Estimated by a model fitted to DFT

Crystal & Functional & Remark & Work of separation [J/m2] \\
\hline
CdO(100) covered by HfGe$_{2}$(010) & ML-r2SCAN+rVV10 & this method failed a lab check: work of separation & 2.6 \\
Ba$_{2}$OTe(001) covered by Pd$_{3}$Te$_{2}$(010) & ML-r2SCAN+rVV10 & this method failed a lab check: work of separation & 0.7 \\
P63/mmc La(0001) on P-6m2 MoP(0001) & ML-r2SCAN+rVV10 & - & 3.4 \\
Na$_{3}$AgO$_{2}$(011) covered by AgTcO$_{4}$(101) & ML-r2SCAN+rVV10 & - & 0.9 \\
hexagonal ZnS(10$\bar{1}$0) [4H polytype] covered by Bi$_{2}$O$_{2}$Se(101) & ML-r2SCAN+rVV10 & - & 0.6 \\
CuGaSe$_{2}$(101) covered by Ge(110) & ML-r2SCAN+rVV10 & - & 1.1 \\
SnF$_{4}$(001) covered by HfH$_{2}$(101) & ML-r2SCAN+rVV10 & this method failed a lab check: work of separation & 2.2 \\
BaAgP(10$\bar{1}$0) covered by ScPt$_{3}$(100) & ML-r2SCAN+rVV10 & this method failed a lab check: work of separation & 2.2 \\
Ag$_{3}$Sn(001) covered by YAg(100) & ML-r2SCAN+rVV10 & - & 2.5 \\
Pm-3m KTaO3(110) on F-43m AlP(100) & ML-r2SCAN+rVV10 & - & 1.3 \\
GaSb(100) covered by NdMg$_{2}$(100) & ML-r2SCAN+rVV10 & this method failed a lab check: work of separation & 2.3 \\
Pnma Cr3C(011) on P-3m1 La2O2S(01-11) & ML-r2SCAN+rVV10 & this method failed a lab check: work of separation & 1.8 \\
YPd$_{3}$(100) covered by NiSi$_{2}$(110) & ML-r2SCAN+rVV10 & - & 3.3 \\
Mg$_{2}$Si(110) covered by PtCoO$_{2}$(01$\bar{1}$2) & ML-r2SCAN+rVV10 & this method failed a lab check: work of separation & 2.3 \\
TiSe(10$\bar{1}$0) covered by Ir(100) & ML-r2SCAN+rVV10 & - & 3.6 \\
ZnGa$_{2}$Te$_{4}$(100) covered by tetragonal YSi$_{2}$(001) & ML-r2SCAN+rVV10 & this method failed a lab check: work of separation & 0.4 \\
SrIn$_{2}$O$_{4}$(001) covered by Pt(110) & ML-r2SCAN+rVV10 & this method failed a lab check: work of separation & 2 \\
Na$_{2}$O(110) covered by PrCd(111) & ML-r2SCAN+rVV10 & this method failed a lab check: work of separation & 1.4 \\
NbSe$_{2}$(0001) covered by Y$_{2}$C(10$\bar{1}$4) & ML-r2SCAN+rVV10 & - & 2 \\
Ge(111) covered by Pd(111) & ML-r2SCAN+rVV10 & this method failed a lab check: work of separation & 3.1 \\
NaTmS$_{2}$(0001) covered by Sr$_{2}$NBr(0001) & ML-r2SCAN+rVV10 & - & 0.3 \\
Pm-3m MgAu(100) on I4/mmm Ba2ZrS4(001) & ML-r2SCAN+rVV10 & this method failed a lab check: work of separation & 1 \\
Pd$_{7}$Se$_{4}$(010) covered by IrSi(011) & ML-r2SCAN+rVV10 & - & 2.6 \\
Y$_{3}$TaO$_{7}$(010) covered by LiCl(100) & ML-r2SCAN+rVV10 & - & 0.7 \\